Estimated by a model fitted to DFT

Compound; Method; Remark; Work of separation [J m-2]
tetragonal tantalum dioxide (100)/rhombohedral bismuth triiodide (0001) stack; surrogate r2SCAN+rVV10; this method failed a lab check: work of separation; 0.22